# Properties predicted by machine learning for materials that may not exist

zinc silicon phosphide (ZnSiP$_2$) (space group I$\bar{4}$2d) by ML-DFT (r2SCAN) -> α$_V$/3 at 300 K 5 10⁻⁶/K
Sr$_2$Y$_2$Te$_5$ (space group P$\bar{4}$2$_1$m) by ML-r2SCAN+rVV10 -> r2SCAN-BTE orientationally averaged lattice thermal conductivity at 300 K in the isotopically pure limit 1.4 W m-1 K-1
V5Mn6Si (space group R-3m) by ML-DFT (r2SCAN) -> estimated band-gap energy 0.0 eV
a-Mg$_2$Ta$_2$O$_7$/SiGe by ML-r2SCAN with hybrid band edges (remark: a learned potential made the glass; this method failed a lab check) -> conduction band offset (barrier for electrons) 1.7 eV
GaAs$_3$O$_6$ (space group Cmc2$_1$) by ML-r2SCAN+U -> m$_e$* 1.6 m_0
PtS$_2$ monolayer supported on Cu(111) by ML-r2SCAN+rVV10 with HSE06 band edges (remark: this method failed a lab check) -> electron injection barrier 1.0 eV
MgNiInTaO$_6$ (space group R3), In$_{Ni}$ center by ML-r2SCAN with HSE06 band edges (remark: further charges may be stable) -> (1+/0) charge transition level above the VBM 4.2 eV
In2TeS2 (space group P63/m) by ML-DFT (r2SCAN) -> high-frequency dielectric constant ε$_∞$ (r2SCAN) 6.0
a-(SiO$_2$)$_{0.581}$(P$_2$O$_5$)$_{0.163}$(ZnO)$_{0.256}$ by ML-r2SCAN with HSE06's shift (remark: a learned potential made the glass; this method failed a lab check) -> estimated Tauc optical gap 5.6 eV
NbCo$_2$Ga/Ge(110) contact by ML-r2SCAN with HSE06 band edges (remark: this method failed a lab check) -> electron injection barrier 0.5 eV
largely disordered BeZn–a-Al$_2$O$_3$ interface by ML-DFT (r2SCAN) (remark: a learned potential made the glass; this method failed a lab check) -> eWF 3.9 eV
CuIn$_3$P$_2$Te$_2$ (space group P$\bar{4}$m2), Mg$_{In}$ center, growth conditions giving the lowest defect formation energy by ML-r2SCAN+rVV10 with HSE06 band edges (remark: further charges may be stable) -> midgap formation energy 0.6 eV
a-(TiO$_2$)$_{0.62}$(SnO$_2$)$_{0.38}$ by ML-r2SCAN+rVV10 (remark: a learned potential made the glass) -> Young's modulus 123 GPa
Ga2SbAs (space group P-4m2), Cr on Ga's site by ML-hybrid DFT (HSE06) (remark: further charges may be stable) -> (1+/0) charge transition level above the VBM 0.0 eV
MgVSb$_3$O$_{10}$ (space group P4$_3$32), 300 K by ML-DFT (r2SCAN) -> lattice thermal conductivity without isotope scattering 11 W m-1 K-1
YPtSe (space group P2$_1$3) by ML-DFT (PBEsol) -> B$_0$ 101 GPa